Machine-learning estimates, not calculations

| Compound | Theory | Remark | W_sep [J m⁻²] |
|---|---|---|---|
| cubic VN (100)/cubic V (110) stack | ML-r²SCAN+rVV10 | - | 4.39 |
| rhombohedral Zr3O (0001)/orthorhombic Cu3Al (001) stack | ML-r²SCAN+rVV10 | - | 3.66 |
| cubic Rh (100)/orthorhombic RuB2 (110) stack | ML-r²SCAN+rVV10 | - | 4.97 |
| Ag (001)/ε-TaN-structured TaN (10−11) interface | ML-r²SCAN+rVV10 | this method has passed no lab check, and failed one on pairs that react | 2.02 |
| orthorhombic Pt2Ge3 (100)/rhombohedral InSe (0001) stack | ML-r²SCAN+rVV10 | this method failed a lab check: work of separation | 0.77 |
| cubic NiAl (110)/cubic VIr3 (110) stack | ML-r²SCAN+rVV10 | - | 4.25 |
| TiAl (101)/Mo-ended Mo2B (001) interface | ML-r²SCAN+rVV10 | this method has passed no lab check, and failed one on pairs that react | 4.58 |
| cubic AgBr (100)/tetragonal BaS3 (100) stack | ML-r²SCAN+rVV10 | - | 0.62 |